{"formula": "Ga7 H12 N5 S3 Zn1", "sg": "P-1", "xc": "ML-r2SCAN+rVV10", "effective mass of holes [m_e]": 4.0}
{"formula": "Ca3 O4 Zn1", "sg": "P4/mmm", "xc": "ML-r2SCAN+U", "effective mass of holes [m_e]": 1.42}
{"formula": "Li2 P14 W3", "sg": "Pbca", "xc": "ML-r2SCAN", "effective mass of holes [m_e]": 1.54}
{"formula": "Be6 C2 Mg1 N2", "sg": "R3m", "xc": "ML-r2SCAN", "effective mass of holes [m_e]": 0.75}
{"formula": "La12 Nb1 O28 Sb3", "sg": "C2/m", "xc": "ML-r2SCAN", "effective mass of holes [m_e]": 6.7}
{"formula": "Co1 Cu2 O4 Sn1", "sg": "P2/m", "xc": "ML-r2SCAN+U", "effective mass of holes [m_e]": 2.55}
{"formula": "Co4 Ge3 O48 Pd12 Ra12", "sg": "P2_1/c", "xc": "ML-r2SCAN", "effective mass of holes [m_e]": 12.9}
{"formula": "Fe1 In2 Se6 Si1", "sg": "P2_1", "xc": "ML-r2SCAN+rVV10", "effective mass of holes [m_e]": 8.7}
{"formula": "Ag1 Bi1 Sn1 Te3", "sg": "P2_1/m", "xc": "ML-r2SCAN+rVV10", "effective mass of holes [m_e]": 0.42}
{"formula": "B1 Ba2 Bi1 Se5", "sg": "P-1", "xc": "ML-r2SCAN+rVV10", "effective mass of holes [m_e]": 1.30}
{"formula": "Ba3 O7 Sr4", "sg": "Immm", "xc": "ML-r2SCAN+rVV10", "effective mass of holes [m_e]": 1.32}
{"formula": "Br1 C11 F16 Ge5 O2", "sg": "Cc", "xc": "ML-r2SCAN+rVV10", "effective mass of holes [m_e]": 9.7}
{"formula": "Fr6Rb4Sr5Cl20", "sg": "P21/c", "xc": "ML-r2SCAN+rVV10", "effective mass of holes [m_e]": 11.1}
{"formula": "Ge1 N2 O1 Ti1", "sg": "P2_1", "xc": "ML-r2SCAN", "effective mass of holes [m_e]": 1.83}
{"formula": "C5H9Br4FeO2", "sg": "P21", "xc": "ML-r2SCAN+rVV10", "effective mass of holes [m_e]": 7.2}
{"formula": "Cu18 H16 Mn1 O4 S5", "sg": "P-1", "xc": "ML-r2SCAN+rVV10", "effective mass of holes [m_e]": 4.1}